Rough figures, taken from calculations and perturbed at random

## wurtzite aluminium nitride, nearest-neighbor Hf_Al–Si_Al pair
approximate HSE06 results
remark: the host may rearrange around Hf_Al–Si_Al(-2)
transition level above valence band (-1/-2): 5.6 eV

## garnet Y3Al5O12 in Ia-3d, interstitial Cu (Cu_i) diffusion, q = +1
approximate HSE06 results
migration barrier (in all three dimensions): 0 eV

## zinc-blende Si0.5Ge0.5, nearest-neighbor Va_Ge–O_i pair, an ordered alloy
approximate HSE06 results
remark: the host may rearrange around v_Ge–O_i(-1); v_Ge–O_i can rearrange into a lower defect
transition level below conduction band (0/-1): 0.38 eV

## diamond cubic Si in Fd-3m, In on Si's site next to interstitial Si
approximate HSE06 results
remark: at or just beyond a band edge in HSE06
transition level above valence band (0/-1): 0.59 eV